## AgBa₃F₇ (silver barium fluoride) (#15)
ML-r2SCAN shifted to the HSE06 gap results
onset of direct absorption at 10 per μm: 7.6 eV

## BiSbTeO₆ (#163)
ML-r2SCAN shifted to the HSE06 gap results
onset of direct absorption at 10 per μm: 2.9 eV

## Cs₂SrV₂O₇ (cesium strontium vanadium oxide) (#166)
ML-r2SCAN shifted to the HSE06 gap results
onset of direct absorption at 10 per μm: 5.4 eV

## Mg₅Al₆O₁₄ (magnesium aluminum oxide) (#146)
ML-r2SCAN shifted to the HSE06 gap results
onset of direct absorption at 10 per μm: 7.9 eV

## Pm₃YTe₆ (promethium yttrium telluride) (#14)
ML-r2SCAN+rVV10 shifted to the HSE06 gap results
onset of direct absorption at 10 per μm: 2.3 eV

## LiTl₂SrBr₅ (lithium thallium strontium bromide) (#36)
ML-r2SCAN+rVV10 shifted to the HSE06 gap results
onset of direct absorption at 10 per μm: 4.6 eV

## RbKPuF₆ (rubidium potassium plutonium fluoride) (#163)
ML-r2SCAN shifted to the HSE06 gap results
onset of direct absorption at 10 per μm: 7.6 eV

## K₄FrSi₂I₂ClO₁₃ (#1)
ML-r2SCAN+rVV10 shifted to the HSE06 gap results
onset of direct absorption at 10 per μm: 5.5 eV

## NaCaPO₄ (sodium calcium phosphate) (#63)
ML-r2SCAN shifted to the HSE06 gap results
onset of direct absorption at 10 per μm: 8.5 eV

## NaBaYSi2O7 (P21/c)
ML-r2SCAN shifted to the HSE06 gap results
onset of direct absorption at 10 per μm: 7.6 eV

## LaSiN₇ (#19)
ML-r2SCAN shifted to the HSE06 gap results
onset of direct absorption at 10 per μm: 4.3 eV

## Ni₂Mo₃O₁₂ (nickel molybdenum oxide) (#60)
ML-r2SCAN+U shifted to the HSE06 gap results
onset of direct absorption at 10 per μm: 3.0 eV

## C₆H₁₆Cl₂Ir₂Pb (#2)
ML-r2SCAN+rVV10 shifted to the HSE06 gap results
onset of direct absorption at 10 per μm: 4.1 eV

## Ba₂CdS₃ (barium cadmium sulfide) (#62)
ML-r2SCAN+rVV10 shifted to the HSE06 gap results
onset of direct absorption at 10 per μm: 3.9 eV

## LiInUCl6 (P-31c)
ML-r2SCAN+U+rVV10 shifted to the HSE06 gap results
onset of direct absorption at 10 per μm: 3.8 eV

## K₂ThO₃ (potassium thorium oxide) (#12)
ML-r2SCAN shifted to the HSE06 gap results
onset of direct absorption at 10 per μm: 6.2 eV